Output of a DFT surrogate for possibly hypothetical materials (not first-principles results).

crystal & case & functional & enthalpy of dissolution of the solute from its elemental form [eV] \\
\hline
face-centered cubic rhodium & dilute solid solution of magnesium & ML-DFT (r2SCAN) & -0.83 \\